{"compound": "Ta2Co/zinc telluride (110) interface", "method": "ML-r2SCAN", "interfacial energy γ [J/m^2]": 1.2}
{"compound": "NbCr2/H-terminated diamond(001) interface", "method": "ML-r2SCAN", "interfacial energy γ [J/m^2]": 3.1}